Within ML-r²SCAN, monoclinic Ta2Cr2O11 (space group C2) is found to have a CBM effective mass of 2.50 mₑ.

Within ML-r2SCAN+rVV10, amorphous Al0.51B0.21Si0.2K0.08Ox (remark: a learned potential made the glass) is found to have a density (d) of 2.47 g/cm3.

Within ML-r2SCAN+rVV10, Ba2ZnBi2(110) on top of WSe2(0001) (remark: this method failed a lab check) is found to have a work of interfacial separation of 0.38 J m-2.

amorphous Ge43Ti37Hf20 oxide was studied in ML-r2SCAN with HSE06's shift (remark: a learned potential made the glass; this method failed a lab check), where its predicted optical band gap E_g from the Tauc plot equals 4.46 eV.

Within ML-r²SCAN, V at infinite dilution in hexagonal Ti (titanium) (space group P6_3/mmc) is found to have a dissolution energy from the elemental solute of 0.46 eV.

a monoclinic Sn2GeS4(010) slab (space group C2/m) (from the bulk band edges) was studied in ML-HSE06, where its ionization potential (IP) equals 5.28 eV.

Within ML-r2SCAN+rVV10, Hf3AlN(001) on top of NiSi3P4(100) (remark: this method failed a lab check) is found to have a work of interfacial separation of 2.88 J m-2.

Within ML-r²SCAN, Zr3Co6Ge2 (space group Im-3m) is found to have a plasma energy of 1.93 eV.

Within ML-r2SCAN with hybrid band edges, the a-Al0.6Lu0.4O1.5/4H-SiC interface (remark: a learned potential made the glass; this method failed a lab check) is found to have an electron barrier height of 0.74 eV.

Within ML-r²SCAN, WGeO5 (space group Pnma) is found to have a high-frequency dielectric constant of 4.10.

Within ML-r²SCAN, a (310)-oriented surface of orthorhombic CoTe2 (cobalt ditelluride) (space group Pbcn) is found to have a WF of 4.85 eV.

tetragonal MgMnTe2 (space group I-42d) was studied in ML-r2SCAN+rVV10, where its average LTC at 300 K excluding isotope scattering, from r2SCAN Boltzmann transport calculations equals 10.8 W/m-K.

Within ML-HSE06 with spin–orbit coupling, the In0.6875Al0.3125As–In0.125Al0.4375Ga0.4375As heterointerface (substrate: GaAs(001)) (remark: this method failed a lab check) is found to have a CBO (second layer relative to the first layer) of 0.44 eV.

Within ML-RPBE, the (001) surface of Ta3Al5 (space group C2/m) is found to have a N adsorption energy (RPBE) of -1.04 eV.

Within ML-r²SCAN, amorphous Fe80B12Zr8 (remark: a learned potential made the glass) is found to have a density (d) of 7.38 g/cm3.

Within an ML model of a dielectric-dependent hybrid with spin–orbit coupling, the LaLuO3–SrHf0.75Ti0.25O3 heterointerface (substrate: LaScO3(001)) (remark: this method failed a lab check) is found to have a CBO (second layer relative to the first layer) of -2.43 eV.

monoclinic Na2CeUS4 (space group Cm) was studied in ML-HSE06, where its predicted bandgap energy equals 1.00 eV.

Within ML-r2SCAN+rVV10, Nb5N6(10-10) on top of Ba2ZnN2(110) (remark: this method failed a lab check) is found to have a work of interfacial separation of 2.44 J m-2.

Within ML-r2SCAN+rVV10, monoclinic CaF3 (space group C2/m) is found to have a hole effective mass m_h* of 6.1 mₑ.

a rhombohedral Hf6Fe7(01-12) slab (space group R-3m) was studied in ML-r²SCAN, where its WF equals 3.86 eV.

Within ML-r²SCAN, orthorhombic Rb3PO4 (rubidium orthophosphate) (space group Pnma) is found to have a static dielectric constant ε_0 of 7.2.

Within ML-r2SCAN+rVV10, ZrCl4 (space group Pca21) is found to have a CBM effective mass of 6.9 mₑ.

monoclinic BaY5InGe2Au5 (space group Cm) was studied in ML-r²SCAN, where its G-modulus equals 33.6 GPa.

Within ML-r²SCAN, an orthorhombic Y3ZnMg3(101) slab (space group Imm2) is found to have a surface energy per unit area of 1.02 J m-2.